Within ML-r2SCAN+rVV10 with HSE06 band edges, LuMg(100) [Pm3̄m] deposited on RbCl(100) [Fm3̄m] (remark: this method failed a lab check) is found to have an electron barrier height of 0.44 eV.